ML estimates for known or invented materials

Calculations on a film of ScIr on 6H-SiC (0001) with ML-r2SCAN with HSE06 band edges (remark: this method failed a lab check) yield an n-type SBH of 1.13 eV.

With ML-r2SCAN with HSE06 band edges, we obtain for a film of ScNi2 on AlGaN2 (10-10) (remark: this method failed a lab check) an n-type SBH of 2.04 eV.

With ML-r2SCAN with HSE06 band edges, we obtain for TaAl3 on ZnO(000-1) (remark: this method failed a lab check) an n-type SBH of -0.24 eV.

Calculations on a film of Ti3Au on Si (100) with ML-r2SCAN with HSE06 band edges (remark: this method failed a lab check) yield an n-type SBH of 0.29 eV.

Calculations on ScRh on Ge(110) with ML-r2SCAN with HSE06 band edges (remark: this method failed a lab check) yield an n-type SBH of 0.41 eV.

With ML-r2SCAN with HSE06 band edges, we obtain for a film of Y5Si3 on AlGaAs2 (001) (remark: this method failed a lab check) an n-type SBH of 0.53 eV.

With ML-r2SCAN with HSE06 band edges, we obtain for a film of InBi on InAlP2 (110) (remark: this method failed a lab check) an n-type SBH of 1.32 eV.

Calculations on a film of TiB on Ge (100) with ML-r2SCAN with HSE06 band edges (remark: this method failed a lab check) yield an n-type SBH of 0.51 eV.

With ML-r2SCAN with HSE06 band edges, we obtain for a film of ScIn3 on InGaAs2 (110) (remark: this method failed a lab check) an n-type SBH of -0.22 eV.

With ML-r2SCAN with HSE06 band edges, we obtain for a film of MoNi3 on 4H-SiC (000-1) (remark: this method failed a lab check) an n-type SBH of 1.38 eV.

With ML-r2SCAN with HSE06 band edges, we obtain for a film of Ti4P3 on GaN (000-1) (remark: this method failed a lab check) an n-type SBH of 0.69 eV.

With ML-r2SCAN with HSE06 band edges, we obtain for a film of BaSi6 on Si (111), with interfacial Sr (remark: this method failed a lab check) an n-type SBH of 0.54 eV.

Calculations on a film of LaGa2 on SiGe (100) with ML-r2SCAN with HSE06 band edges (remark: this method failed a lab check) yield an n-type SBH of 0.39 eV.

Calculations on a film of LaSe on AlGaSb2 (110) with ML-r2SCAN with HSE06 band edges (remark: this method failed a lab check) yield an n-type SBH of 0.59 eV.

With ML-r2SCAN with HSE06 band edges, we obtain for a film of HfNi2Ga on Si (100), with interfacial Ba (remark: this method failed a lab check) an n-type SBH of 0.29 eV.

With ML-r2SCAN with HSE06 band edges, we obtain for a film of IrTe2 on Ge (100) (remark: this method failed a lab check) an n-type SBH of 0.64 eV.

Calculations on a film of AuZn on Ga2AsP (001) with ML-r2SCAN with HSE06 band edges (remark: this method failed a lab check) yield an n-type SBH of 1.30 eV.

Calculations on a film of PdSn on InAlP2 (001) with ML-r2SCAN with HSE06 band edges (remark: this method failed a lab check) yield an n-type SBH of 1.22 eV.

With ML-r2SCAN with HSE06 band edges, we obtain for a film of Au5Sn on 3C-SiC (100) (remark: this method failed a lab check) an n-type SBH of 0.33 eV.

With ML-r2SCAN with HSE06 band edges, we obtain for a film of WIr on AlGaAs2 (110) (remark: this method failed a lab check) an n-type SBH of 0.77 eV.

With ML-r2SCAN with HSE06 band edges, we obtain for a film of ZrSi2 on ZnO (0001) (remark: this method failed a lab check) an n-type SBH of -0.80 eV.

Calculations on a film of Ta3Sn on CdS (10-10) with ML-r2SCAN with HSE06 band edges (remark: this method failed a lab check) yield an n-type SBH of 0.25 eV.

With ML-r2SCAN with HSE06 band edges, we obtain for a film of Fe3Si on Si (100), with interfacial Hf (remark: this method failed a lab check) an n-type SBH of 0.40 eV.